Estimated by a model fitted to DFT

Compound & System & Method & Remark & Result \\
\hline
diamond & P_C-Co_i complex & surrogate HSE06 & shallow levels aren't counted & ε(+1/0) above the valence band maximum 2.98 eV \\
α-Al2O3 & chlorine substituting for oxygen paired with iron replacing an aluminum atom & ML-predicted HSE06 & shallow levels aren't counted & transition level above valence band (0/-1) 6.84 eV \\
silicon & As on Si's site next to interstitial Cr & surrogate HSE06 & shallow levels aren't counted & location of ε(+1/0) above the valence band edge 1.1 eV \\
polar orthorhombic HfO2 & W-on-Hf substitution as a nearest neighbour of Na at a site normally held by Hf & ML-HSE06 & shallow levels aren't counted & -4/-6 ionization level above the VBM 5.6 eV \\